These notes report only estimates from a machine-learned model of what the named methods would give, not calculations or measurements. Some random noise has been added.

Turning to a vacancy of O next to F on O's site in ceria (CeO2) (Fm-3m), the estimated HSE06 E_bind for neutral pair from neutral constituents (positive = bound) amounts to about 0.6 eV.
For Hf on Si's site next to Na on Ge's site in zinc-blende SiGe (F-43m, an ordered alloy), the binding energy (positive if they attract) (between neutral defects) at the estimated HSE06 level of theory is 2.66 eV.
For interstitial Hf next to interstitial Hf in diamond-cubic Ge (Fd-3m), we find the estimated HSE06 binding energy (neutral defects, positive if bound) to be 1.70 eV.
The short answer is that the estimated r2SCAN segregation energy (negative when the best interface site is more stable than a site inside the semiconductor) for Zn at an interstitial site at the boundary between silicon(001) and a film of NbPtSi (relaxed from COD 1522281) (remark: an idealized interface) is -1.92 eV.
With the estimated HSE06 functional, the binding energy of the complex (neutral pair from neutral constituents, positive if bound) for a Nb_i-Mn_Si pair in diamond cubic Si works out to 2.69 eV.
Our estimated HSE06 estimate of the cluster binding energy (isolated neutral vacancy and dopants minus the neutral cluster) for a vacant site bordered by two P and two N in substitutional positions in diamond-cubic Ge (Fd-3m) is 6.2 eV.
The work of separation (relaxed separated slabs minus the joined interface, per unit area, with the impurity on its preferred side) for ruthenium dioxide (110) covered first with Si at 0.33 monolayer coverage and then with silver(111) (remark: not checked against measurements), according to estimated r2SCAN, is about 0.8 J/m^2.
Entry for yttrium orthosilicate (1̄11) coated with cobalt(0001), with C at a coverage of 0.56 ML at the boundary (remark: this method failed a lab check: a work of adhesion's change between two substrates): estimated r2SCAN+rVV10 interfacial work of separation = about 0.84 J/m^2.
The estimated HSE06 value of the binding energy (positive if they attract) (between neutral defects) for Mn on Ge's site next to Ru on Si's site in zinc-blende SiGe (F-43m, an ordered alloy) is about 1.13 eV.
